Estimates for ideal, clean interfaces

Formula; Functional; Work of separation per unit area [J m-2]
YMg(100)/Cr₃C₂(001); ML-estimated r2SCAN+rVV10; 3.06